Output of a DFT surrogate for real and hypothetical materials (not simulated directly).

ZnNi2O4 (Pnnm) was studied in ML-r²SCAN+U, where its K0 equals 178 GPa.
Barium interstitial migration in LiBaYS3 (No. 63) (ion charge: 2, path: the easiest) was studied in ML-r²SCAN+rVV10 on a learned potential's paths, where its migration energy barrier equals 1.0 eV.
a HfNi gate on a-ZrO2, interfacial oxygen 4.5 nm⁻² was studied in ML-r²SCAN (remark: a learned potential made the glass), where its unrelaxed work of separation equals 4.3 J/m2.
Within ML-r²SCAN+U, KNi(SeO4)2 (P-1) is found to have a mh* of 5 m_e.
Ra2GdGa4H4 (No. 107) was studied in ML-r²SCAN, where its shear modulus equals 28 GPa.
Li2Ga2P2O9F4 (P-1) was studied in ML-HSE06, where its predicted energy band gap equals 5.1 eV.
Na2BeGeAs2 (P3m1) was studied in ML-r²SCAN, where its K0 equals 43 GPa.
Within ML-r²SCAN+rVV10 with HSE06 band edges, zirconium digermanide (010) on a Ba4As2O(001) substrate (remark: this method failed a lab check) is found to have an electron Schottky barrier of 0.2 eV.
Mn4Au5Cd (No. 123) was studied in ML-r²SCAN, where its K0 equals 117 GPa.
SrZr4ZnCo4Si8 (R3) was studied in ML-r²SCAN, where its ωp equals 1.6 eV.
The (11-21) surface of Ta3B8 (P6/mmm) was studied in an ML model of the study of adsorption in HSE06 (starting from r²SCAN's structures), where its E_ads(F) from HSE06 equals -1.3 eV.
Within ML-r²SCAN, TaMnGa3Ni2Rh4 (No. 14) is found to have an ωp of 2.6 eV.
two-layer BaSb2Se4 was studied in ML-r²SCAN+rVV10 (remark: this method failed a lab check), where its interfacial work of separation equals 0.31 J/m2.
Within ML-r²SCAN, Y2MnS4 (No. 227) (remark: without LO-TO splitting) is found to have a maximum zone-center phonon frequency (no LO-TO splitting) of 332 cm-1.
Hydrogen at the selenium position in Cu4Si2SeS5 (No. 8) was studied in ML-r²SCAN+rVV10 with HSE06 band edges (remark: further charges may be stable), where its (+/0) level relative to the valence band maximum equals 0.5 eV.
Al3FeW6Si8 (P21) was studied in ML-PBEsol, where its K0 equals 221 GPa.
SrFeNiGe6O15 (No. 130) was studied in ML-r²SCAN+U, where its K0 equals 133 GPa.
91.3ZnO–8.7Al2O3 glass (mol%) was studied in ML-r²SCAN+rVV10 (remark: a learned potential made the glass), where its modulus of elasticity in tension equals 92 GPa.
Within ML-r²SCAN+rVV10, Tb16B4Br23 (C2/m) is found to have a formation energy per atom of -1.7 eV/atom.
Within ML-r²SCAN+rVV10, Ir(001) on Li2O(111) (antifluorite structure) (remark: this method failed a lab check) is found to have an ideal work of separation (W_sep) of 1.2 J/m2.
Within ML-r²SCAN+rVV10, the (1 0 1) surface plane of Ca3MoPt5 (No. 47) is found to have a surface energy γ of 1.5 J/m2.
Within ML-r²SCAN+rVV10, MgAl2Hg2Se6 (No. 6) is found to have a K0 of 39 GPa.
Within ML-r²SCAN, MgMoRuIr (No. 216) is found to have a formation energy per atom of -0.2 eV/atom.
Li2CaMg3InGaTe8 (No. 10) was studied in ML-r²SCAN+rVV10, where its mh* equals 0.8 m_e.